Machine-learning estimates, not calculations

{"compound": "film of ScNbO4(11-1) [P2/c] on Y2GeO5(10-1) [C2/c]", "method": "estimated r2SCAN+rVV10", "work of separation [J/m²]": 1.46}
{"compound": "Cmcm CrB(111) on Fm-3m Ac(110)", "method": "estimated r2SCAN+rVV10", "work of separation [J/m²]": 2.63}
{"compound": "film of WB2(0001) [P6_3/mmc] on ScAl3(111) [Pm-3m]", "method": "estimated r2SCAN+rVV10", "work of separation [J/m²]": 4.76}
{"compound": "film of MoP2(010) [Cmc2_1] on Mo3Ga(100) [Pm-3n]", "method": "estimated r2SCAN+rVV10", "work of separation [J/m²]": 3.45}
{"compound": "film of K2PtS2(001) [Immm] on Y3GaO6(110) [Cmc2_1]", "method": "estimated r2SCAN+rVV10", "work of separation [J/m²]": 0.9}
{"compound": "film of Cu2ZnGeSe4(001) [I-42m] on AlGaAs2(112) [P-4m2] [zincblende (110)]", "method": "estimated r2SCAN+rVV10", "work of separation [J/m²]": 0.51}
{"compound": "film of ZrB12(111) [Fm-3m] on WSi2(110) [I4/mmm]", "method": "estimated r2SCAN+rVV10", "work of separation [J/m²]": 4.09}
{"compound": "film of LaYO3(100) [Pnma] on SrS2(112) [I4/mcm]", "method": "estimated r2SCAN+rVV10", "work of separation [J/m²]": 1.43}
{"compound": "film of TiSi2(001) [Cmcm] on Bi(0001) [R-3m]", "method": "estimated r2SCAN+rVV10", "work of separation [J/m²]": 0.58}
{"compound": "film of ZnSnP2(110) [I-42d] on NaBr(110) [Fm-3m]", "method": "estimated r2SCAN+rVV10", "work of separation [J/m²]": 0.64}
{"compound": "film of NbN(100) [Fm-3m] on Ti4O5(001) [I4/m]", "method": "estimated r2SCAN+rVV10", "work of separation [J/m²]": 1.99}
{"compound": "film of TiAl3(101) [I4/mmm] on NbP(001) [I4_1md]", "method": "estimated r2SCAN+rVV10", "work of separation [J/m²]": 3.82}
{"compound": "film of Th2N2Te(101) [I4/mmm] on V2MoO8(010) [Cmm2]", "method": "estimated r2SCAN+rVV10", "work of separation [J/m²]": 1.54}
{"compound": "film of Pb(110) [Fm-3m] on Cu2O(110) [Pn-3m]", "method": "estimated r2SCAN+rVV10", "remark": "this method failed a lab check: work of separation", "work of separation [J/m²]": 1.49}
{"compound": "film of Nb2B3(010) [Cmcm] on Y2C(10-14) [R-3m]", "method": "estimated r2SCAN+rVV10", "work of separation [J/m²]": 2.68}
{"compound": "film of TiSi2(010) [Cmcm] on HoMg(100) [Pm-3m]", "method": "estimated r2SCAN+rVV10", "work of separation [J/m²]": 3.14}
{"compound": "film of Ir(110) [Fm-3m] on RhSi(110) [P2_13]", "method": "estimated r2SCAN+rVV10", "work of separation [J/m²]": 4.57}
{"compound": "film of W(110) [Im-3m] on Al2Ge2O7(110) [C2/c]", "method": "estimated r2SCAN+rVV10", "remark": "this method failed a lab check: work of separation", "work of separation [J/m²]": 2.14}
{"compound": "film of MoC(10-10) [P-6m2] on YNiSb(110) [F-43m]", "method": "estimated r2SCAN+rVV10", "remark": "this method failed a lab check: work of separation", "work of separation [J/m²]": 3.03}
{"compound": "Ibam Ba2ZnBi2(010) on Cmcm CaSO4(010)", "method": "estimated r2SCAN+rVV10", "work of separation [J/m²]": 0.63}
{"compound": "film of Mo2C(101) [Pbcn] on HfB2(10-11) [P6/mmm]", "method": "estimated r2SCAN+rVV10", "work of separation [J/m²]": 4.31}
{"compound": "film of Pt2Si3(10-10) [P6_3/mmc] on BaNbO3(110) [Pm-3m]", "method": "estimated r2SCAN+rVV10", "work of separation [J/m²]": 1.69}
{"compound": "film of YPt3(100) [Pm-3m] on Sn(110) [I4_1/amd]", "method": "estimated r2SCAN+rVV10", "work of separation [J/m²]": 3.44}
{"compound": "film of ZnSiAs2(101) [I-42d] on CuInS2(101) [I-42d]", "method": "estimated r2SCAN+rVV10", "work of separation [J/m²]": 0.91}